ML estimates (not first-principles results)

[ML-HSE] Ce3Mn4As4O2 [I4/mmm, no. 139]: estimated VBM–CBM gap = 0.15 eV